Rough figures, taken from calculations and perturbed at random

According to approximate HSE06, Ge on Al's site next to Ti on Al's site in wurtzite AlN (P63mc) has a ε(+1/-1) above the valence band maximum of 4.1 eV.

At the approximate HSE06 level, diffusing W interstitials with charge +3 in ZnSe (zinc-blende, unpaired electrons: 3) shows an activation energy for migration (in all three dimensions) of 2.24 eV.

At the approximate HSE06 level, C on O's site next to F on O's site in α-Al2O3 shows a binding energy (positive if they attract) (C_O(-1) + F_O(+1) → C_O–F_O(0)) of 0.81 eV.

At the approximate HSE06 level, substitutional Se on the As sublattice next to a vacant Ga site in zinc-blende GaAs shows an energy of the -1/-2 transition above the valence band top of 0.31 eV.

At the approximate r2SCAN level, mobile interstitial B carrying total charge +1 in GaSb (zinc-blende) shows a diffusion barrier (in all three dimensions) of 0.12 eV.

According to approximate HSE06, a complex of oxygen replacing a nitrogen atom and a V_Si vacancy in β-Si3N4 (P63/m) (remark: O_N–v_Si can rearrange into a lower defect; v_Si(-4) may not be converged; v_Si can rearrange into a lower defect) has a binding energy (positive if they attract) (O_N(+1) + v_Si(-4) → O_N–v_Si(-3)) of 4.53 eV.

According to approximate HSE06, S on Si's site next to interstitial N in silicon (remark: at or just beyond a band edge in HSE06) has a 0/-1 ionization level above the VBM of 0.85 eV.

According to approximate HSE06, a complex of Al substituting for Si and N substituting for O in ZrSiO4 (I41/amd) (remark: the host may rearrange around N_O(+4)) has an energy gain upon Al_Si(-1) + N_O(+4) → Al_Si–N_O(+3) of 3.6 eV.

According to approximate HSE06, beryllium on the gallium site paired with substitutional zirconium on the gallium sublattice in β-Ga2O3 has an energy lowering upon pairing, Be_Ga(-1) + Zr_Ga(+1) → Be_Ga–Zr_Ga(0) of 0.56 eV.

According to approximate r2SCAN, diffusing K interstitials, q = +1 in TiO2 (rutile) has a hopping barrier for long-range diffusion (along [0 0 1]) of 2.04 eV.

According to approximate HSE06, Ga at a site normally held by Hf adjacent to a single N atom replacing O in Hf0.5Zr0.5O2 in hafnia's polar orthorhombic form, with Hf and Zr in alternate (001) planes (remark: Ga_Hf–N_O(+6) may not be converged; the host may rearrange around Ga_Hf(+1); the host may rearrange around N_O(+5); N_O(+5) may not be converged) has a binding energy of the pair in charge state +6 of 2.08 eV.

According to approximate HSE06, Al on Ga's site next to interstitial H in wurtzite GaN has a binding energy with the Fermi level at mid-gap of 0.12 eV.

At the approximate HSE06 level, a N atom occupying an O site paired with substitutional Sn on the Hf sublattice in monoclinic HfO2 (P21/c) shows a binding energy (positive if they attract) (N_O(+2) + Sn_Hf(0) → N_O–Sn_Hf(+2)) of 0.46 eV.

At the approximate HSE06 level, Al on Ge's site next to Y on Ge's site in quartz-type GeO2 (remark: Al_Ge–Y_Ge can rearrange into a lower defect; the host may rearrange around Al_Ge–Y_Ge(+2)) shows a transition level above valence band (+2/0) of 0.26 eV.

At the approximate HSE06 level, a sulfur atom occupying an oxygen site beside carbon replacing an oxygen atom in α-quartz SiO2 (remark: C_O–S_O(+3) may not be converged) shows a binding energy of the +3 complex of 0.85 eV.

According to approximate HSE06, an extra, interstitial F atom beside Mg on the Zn site in crystalline InGaZnO4, with Ga and Zn ordered in rows (remark: Mg_Zn–F_i can rearrange into a lower defect; F_i can rearrange into a lower defect) has a neutral binding energy of -0.32 eV.